Estimates for ideal, clean interfaces

compound  method  remark  result
Pd(001)/Co2Si-structured Ni₂Si(101)  ML-estimated r2SCAN+rVV10  this method has passed no lab check, and failed one on pairs that react  interfacial cleavage energy 4.15 J m-2
orthorhombic RuB₂(001)/orthorhombic Cu₂ZnSiS₄(010) junction  ML-estimated r2SCAN+rVV10  this method failed a lab check: work of separation  work of separation (WoS) 1.75 J m-2
hexagonal Ho(101̄0)/orthorhombic Hf₃AlN(021) junction  ML-estimated r2SCAN+rVV10  -  work of separation (WoS) 3.27 J m-2
I41/a SrMoO4(112) on R-3m BaTiF6(10-10)  ML-estimated r2SCAN+rVV10  -  work of separation (WoS) 0.57 J m-2